Formula, Space group, Method, Interband imaginary permittivity ε″ at 2 eV
Bi2Ag3SbO6, "Fm-3m, no. 225", ML-r2SCAN+rVV10, 2.4
Cu2Zn4Al3Ca14, "Amm2, no. 38", ML-r2SCAN, 9
BiPtAc, "P63/mmc, no. 194", ML-r2SCAN, 18
In2Mg7, "P42/mnm, no. 136", ML-r2SCAN, 13